{"compound": "Ta (110) on TiO2-terminated cubic perovskite-structured SrTiO3 (001)", "method": "ML-r²SCAN+rVV10 with HSE06 band edges", "electron barrier height [eV]": 0.07}
{"compound": "YPdGa", "space_group": "Pnma", "system": "neutral Ga vacancy, Ga-rich", "method": "ML-DFT (r2SCAN)", "energy of formation [eV]": 1.98}
{"compound": "tetragonal Al6CoReIr2", "space_group": "#141", "method": "ML-DFT (r2SCAN)", "ω_p [eV]": 3.36}
{"compound": "a-(SiO2)0.762(P2O5)0.107(B2O3)0.083(ZrO2)0.048", "method": "ML-r²SCAN+rVV10", "remark": "a learned potential made the glass", "material density [g/cm³]": 2.33}
{"compound": "ScPt (111)/PbO (100) interface", "method": "ML-r²SCAN+rVV10 with HSE06 band edges", "remark": "this method failed a lab check", "electron barrier height [eV]": 0.36}
{"compound": "P63/mmc Ti3Al(0001) on Pmc21 AlGaN2(100) [wurtzite (11-20)]", "method": "ML-r²SCAN+rVV10", "remark": "this method failed a lab check", "work of separation (WoS) [J/m²]": 3.31}
{"compound": "Lu6AlCr5CuIrPt6", "space_group": "Amm2", "method": "ML-DFT (r2SCAN)", "ΔE_f [eV per atom]": -0.82}
{"compound": "TaGe2 (0001) covered by LiPd (0001)", "method": "ML-r²SCAN+rVV10", "remark": "this method failed a lab check", "work of separation (WoS) [J/m²]": 3.20}
{"compound": "Sb (0001) on Ca-terminated orthorhombic perovskite-structured CaZrO3 (010)", "method": "ML-r²SCAN+rVV10", "remark": "this method failed a lab check", "interfacial cleavage energy [J/m²]": 0.37}
{"compound": "cubic Ni21Ga2P6", "space_group": "#225", "method": "ML-DFT (r2SCAN)", "predicted band gap [eV]": 0.00}
{"compound": "CoSi2 (111)/LuPO4 (110) interface", "method": "ML-r²SCAN+rVV10 with HSE06 band edges", "remark": "this method failed a lab check", "electron barrier height [eV]": 3.09}
{"compound": "S4As2Se", "space_group": "Fd-3m", "method": "ML-HSEsol", "clamped-ion dielectric permittivity ε(∞)": 7.83}
{"compound": "Ta3N5 (001)/Sr2TiO4 (001) interface, lattice match 2", "method": "ML-r²SCAN+rVV10 with HSE06 band edges", "band offset VBM(Ta3N5) − VBM(Sr2TiO4) [eV]": 1.85}
{"compound": "a-(SiO2)0.831(MgO)0.144(Y2O3)0.026", "method": "an ML model of a learned potential", "mass density ρ_m [g/cm³]": 2.40}
{"compound": "tetragonal YTiHg", "space_group": "#129", "system": "(001)-oriented surface", "method": "ML-DFT (r2SCAN)", "specific surface energy [J/m²]": 0.95}
{"compound": "AgAlTiS4", "space_group": "I-4", "method": "ML-hybrid DFT (HSE06)", "predicted band gap [eV]": 2.41}